Output of a DFT surrogate.

With ML-r2SCAN, we obtain for GaTiO2 (R-3m) a permittivity at 633 nm (ε2) of 5.6.

With ML-r2SCAN, we obtain for B2CaPd3Zn (Pmmm, orthorhombic) a permittivity at 633 nm (ε2) of 14.4.

With ML-r2SCAN, we obtain for CaY3Se4 (I4/mmm) a permittivity at 633 nm (ε2) of 1.8.

With ML-r2SCAN, we obtain for AgAuCd (I4mm, tetragonal) a permittivity at 633 nm (ε2) of 4.6.

Calculations on Ag3Ga7Hf3Ni5Si6 (P-3m1, trigonal) with ML-r2SCAN yield a permittivity at 633 nm (ε2) of 21.4.

Calculations on AuFe7Ir24 (I4/mmm, tetragonal) with ML-r2SCAN yield a permittivity at 633 nm (ε2) of 41.2.

With ML-r2SCAN, we obtain for Ge5Sc10YZn11 (C2/m, monoclinic) a permittivity at 633 nm (ε2) of 19.2.

With ML-r2SCAN, we obtain for MgMnP (P4/nmm, tetragonal) a permittivity at 633 nm (ε2) of 13.3.